Machine-learning estimates for possibly hypothetical materials.

Calculations on Cr3CuP6O24 (I-4m2) with ML-r2SCAN+U yield an unscreened plasma frequency of 0.55 eV.
With ML-r²SCAN, we obtain for La2Pt6GaAs (Amm2, orthorhombic) an unscreened plasma frequency of 3.16 eV.
Calculations on LaCuSiN (P4/nmm, tetragonal) with ML-r²SCAN yield an unscreened plasma frequency of 4.20 eV.
With ML-r²SCAN, we obtain for Ba2AuSn (P21/m, monoclinic) an unscreened plasma frequency of 2.09 eV.
Calculations on Sr3In2Ni3Au4 (R3, rhombohedral) with ML-r²SCAN yield an unscreened plasma frequency of 2.96 eV.
With ML-r²SCAN, we obtain for Zr2Ta3Si4 (Fmmm, orthorhombic) an unscreened plasma frequency of 3.22 eV.
Calculations on Zr8AgSbPd2 (I41/a, tetragonal) with ML-r²SCAN yield an unscreened plasma frequency of 2.23 eV.
With ML-r²SCAN, we obtain for TiRhPd2 (P4/mmm) an unscreened plasma frequency of 4.44 eV.